Task: estimate the ML-hybrid DFT (HSE06) result for Al on Mg's site in Mg3ZnS4 (P-43m) (remark: further charges may be stable).
Answer: E(+/0) - E_VBM 4.04 eV

Q: What does ML-r2SCAN with HSE06 band edges give for a germanium monovacancy (V_Ge) in tetragonal Mg₂SnGeP₄ (I4̄) (remark: further charges may be stable)?
A: The E(+/0) - E_VBM is 0.52 eV.

Q: What does ML-hybrid DFT (HSE06) give for a selenium monovacancy (V_Se) in tetragonal NaAgAl₂Se₄ (I4̄) (remark: further charges may be stable)?
A: The E(+/0) - E_VBM is 1.00 eV.

Q: What does ML-r2SCAN with HSE06 band edges give for B on O's site in AlWO4 (C2/m) (remark: further charges may be stable)?
A: The E(+/0) - E_VBM is 1.39 eV.

Task: estimate the ML-hybrid DFT (HSE06) result for a rubidium interstitial (Rbᵢ) in monoclinic RbCaVO₄ (P2₁/m) (remark: further charges may be stable).
Answer: E(+/0) - E_VBM 4.32 eV

Task: estimate the ML-r2SCAN with HSE06 band edges result for N on O's site in TlHCO2 (Pnna) (remark: further charges may be stable).
Answer: E(+/0) - E_VBM 1.09 eV

Q: What does ML-hybrid DFT (HSE06) give for a silicon-for-phosphorus substitution (Si_P) in tetragonal SrGe₂P₂ (P4₂mc) (remark: further charges may be stable)?
A: The E(+/0) - E_VBM is 0.15 eV.

Task: estimate the ML-hybrid DFT (HSE06) result for a praseodymium-for-sodium substitution (Pr_Na) in orthorhombic TlNaTe (Pnma) (remark: further charges may be stable; 4f levels left out).
Answer: E(+/0) - E_VBM 1.48 eV

Q: What does ML-r2SCAN with HSE06 band edges give for oxygen on the sodium site (O_Na) in monoclinic NaCaBO₃ (Pc) (remark: further charges may be stable)?
A: The E(+/0) - E_VBM is 0.84 eV.

Q: What does ML-hybrid DFT (HSE06) give for a chromium-for-aluminum substitution (Cr_Al) in orthorhombic Al₂GeO₄Br₂ (Pnma) (remark: further charges may be stable)?
A: The E(+/0) - E_VBM is 0.44 eV.

Task: estimate the ML-hybrid DFT (HSE06) result for a silicon monovacancy (V_Si) in monoclinic calcium thiosilicate (P2₁/m) (remark: further charges may be stable).
Answer: E(+/0) - E_VBM 1.14 eV

Q: What does ML-r2SCAN with HSE06 band edges give for N on Se's site in OsCr2Se4 (P-1) (remark: further charges may be stable)?
A: The E(+/0) - E_VBM is 0.15 eV.

Q: What does ML-r2SCAN with HSE06 band edges give for S on N's site in BaSi2O2N2 (Pbcn) (remark: further charges may be stable)?
A: The E(+/0) - E_VBM is 4.12 eV.

Q: What does ML-hybrid DFT (HSE06) give for Nd on Ca's site in Ca2MgAs2 (Cmc21) (remark: further charges may be stable; 4f levels left out)?
A: The E(+/0) - E_VBM is 1.84 eV.

Task: estimate the ML-hybrid DFT (HSE06) result for a magnesium interstitial (Mgᵢ) in tetragonal indium monoxide (I4/mmm) (remark: further charges may be stable).
Answer: E(+/0) - E_VBM 1.60 eV

Q: What does ML-r2SCAN with HSE06 band edges give for La on Cu's site in LaCuOS (P4/nmm) (remark: further charges may be stable)?
A: The E(+/0) - E_VBM is 1.95 eV.

Task: estimate the ML-r2SCAN with HSE06 band edges result for Dy on Ba's site in BaSiN2 (Cmce) (remark: further charges may be stable; 4f levels left out).
Answer: E(+/0) - E_VBM 3.22 eV

Task: estimate the ML-hybrid DFT (HSE06) result for an oxygen-for-tellurium substitution (O_Te) in hexagonal molybdenum ditelluride (P6₃/mmc) (remark: further charges may be stable).
Answer: E(+/0) - E_VBM 0.01 eV

Task: estimate the ML-r2SCAN with HSE06 band edges result for a nitrogen interstitial (Nᵢ) in monoclinic ordered Sc₀.₁₂₅Al₀.₈₇₅N (Pm) (remark: further charges may be stable).
Answer: E(+/0) - E_VBM 1.90 eV

Q: What does ML-hybrid DFT (HSE06) give for a scandium-for-magnesium substitution (Sc_Mg) in zincblende magnesium sulfide (remark: further charges may be stable)?
A: The E(+/0) - E_VBM is 3.80 eV.

Q: What does ML-hybrid DFT (HSE06) give for an oxygen interstitial (Oᵢ) in triclinic Rb₄SnO₄ (P1̄) (remark: further charges may be stable)?
A: The E(+/0) - E_VBM is 0.51 eV.

Q: What does ML-hybrid DFT (HSE06) give for antimony on the fluorine site (Sb_F) in tetragonal GaSb₄F₁₃ (I4̄) (remark: further charges may be stable)?
A: The E(+/0) - E_VBM is 2.35 eV.

Task: estimate the ML-r2SCAN with HSE06 band edges result for a tin monovacancy (V_Sn) in monoclinic Zn₂Sn₂SbAs₃ (C2) (remark: further charges may be stable).
Answer: E(+/0) - E_VBM 0.11 eV

Q: What does ML-hybrid DFT (HSE06) give for Te on O's site in Zn2BeO3 (Imm2) (remark: further charges may be stable)?
A: The E(+/0) - E_VBM is 1.07 eV.

Q: What does ML-r2SCAN+rVV10 with HSE06 band edges give for germanium on the magnesium site (Ge_Mg) in tetragonal Cu₂MgGeTe₄ (I4̄) (remark: further charges may be stable)?
A: The E(+/0) - E_VBM is 0.41 eV.

Task: estimate the ML-DFT (r2SCAN) result for an iron-for-zinc substitution (Fe_Zn) in tetragonal zinc cyanamide (I4̄m2) (remark: further charges may be stable).
Answer: E(+/0) - E_VBM 1.11 eV

Q: What does ML-r2SCAN with HSE06 band edges give for an oxygen monovacancy (V_O) in monoclinic Sr₂GaNbO₆ (P2₁/c) (remark: further charges may be stable)?
A: The E(+/0) - E_VBM is 3.60 eV.

Task: estimate the ML-hybrid DFT (HSE06) result for interstitial N in C11H12N4 (C2/c) (remark: further charges may be stable).
Answer: E(+/0) - E_VBM 0.91 eV

Q: What does ML-hybrid DFT (HSE06) give for an antimony-for-germanium substitution (Sb_Ge) in tetragonal MgCdGe₂As₄ (I4̄) (remark: further charges may be stable)?
A: The E(+/0) - E_VBM is 1.09 eV.

Q: What does ML-r2SCAN with HSE06 band edges give for P on In's site in InGaP2 (I-42d) (remark: further charges may be stable)?
A: The E(+/0) - E_VBM is 1.12 eV.

Task: estimate the ML-DD-RSH-CAM result for C on O's site in BaWO4 (P21/c) (remark: further charges may be stable).
Answer: E(+/0) - E_VBM 4.16 eV

Q: What does ML-hybrid DFT (HSE06) give for a tantalum interstitial (Taᵢ) in cubic GaTa₃N₆ (Ia3̄) (remark: further charges may be stable)?
A: The E(+/0) - E_VBM is 1.46 eV.